formula  functional  remark  result
amorphous germanium-silicon-arsenic-tellurium (19 at.% Ge, 11 at.% Si, 25 at.% As and 45 at.% Te)  ML-HSE06  a learned potential made the glass  predicted electronic gap not counting tail states 1.44 eV
amorphous Ta71Si29 oxide  ML-r2SCAN  a learned potential made the glass  predicted gap with tail states 3.79 eV
a-Y-Mg-Si-O (cation ratio Y:Mg:Si = 53:27:20)  ML-HSE06  a learned potential made the glass  predicted gap with tail states 5.16 eV
amorphous germanium-silicon (27 at.% Ge and 73 at.% Si)  ML-HSE06  a learned potential made the glass  predicted electronic gap not counting tail states 1.97 eV
a-Si-Mg-Al-O (cation ratio Si:Mg:Al = 73:14:13)  ML-HSE06  a learned potential made the glass  predicted gap with tail states 5.74 eV
amorphous Ge47As21Te32  ML-HSE06  a learned potential made the glass  predicted electronic gap not counting tail states 1.31 eV
amorphous antimony-tellurium (36 at.% Sb and 64 at.% Te)  ML-r²SCAN+D3  a learned potential made the glass  predicted electronic gap not counting tail states 0.91 eV
amorphous germanium-arsenic-antimony-tellurium (25 at.% Ge, 12 at.% As, 10 at.% Sb and 53 at.% Te)  ML-HSE06  a learned potential made the glass  predicted electronic gap not counting tail states 1.26 eV